Ta2Nb3C6 [Cmmm] was studied in ML-DFT (r2SCAN), where its ω_p equals 5.1 eV.

Within ML-DFT (r2SCAN), Co10Hf23N11Ni56 glass (remark: a learned potential made the glass; the modulus is about 15% above a fully relaxed glass's) is found to have a modulus of elasticity of 130 GPa.